Surrogate-model predictions

Pm-3m HfRu(110) on P63/mmc MoSe2(0001) was studied in ML-predicted r2SCAN+rVV10 (remark: this method failed a lab check: work of separation), where its work of separation (WoS) equals 1.36 J m⁻².